ML estimates for materials that may not exist (not first-principles results).

- amorphous Ge36Si11S53: ML-hybrid DFT (HSE06) (remark: a learned potential made the glass) estimated band gap excluding tail states 2.35 eV
- B2BaSe6 (Cmce), fluorine on the selenium site: ML-r2SCAN with HSE06 band edges (remark: further charges may be stable) ε(−/0) − E_v 0.86 eV
- LaBrO4·H2O (C2/c): ML-DFT (r2SCAN) bulk modulus B_0 50.3 GPa
- largely disordered NbNi gate electrode on a-Al2O3: ML-DFT (r2SCAN) (remark: a learned potential made the glass; this method failed a lab check) Φ_m,eff 4.04 eV
- non-crystalline Nb0.58La0.22Ca0.2O1.98: ML-r2SCAN+rVV10 (remark: a learned potential made the glass) E-modulus 74 GPa
- Ba3Y4CrFeMoO16 (P21): ML-r2SCAN+U, with HSE06's ε∞ static relative permittivity 24.3
- CrTiSnO6 (P42nm), Ni on O's site: ML-DD-RSH-CAM (remark: further charges may be stable) ε(0/+) − E_v 2.41 eV
- BeCoO7SnV (P41), beryllium antisite on the vanadium site: ML-hybrid DFT (HSE06) (remark: further charges may be stable) ε(−/0) − E_v 0.99 eV